Within ML-r²SCAN+rVV10, Ta2C (01−11) with a CuPd (110) overlayer (remark: this method failed a lab check) is found to have an interface separation energy of 3.81 J/m².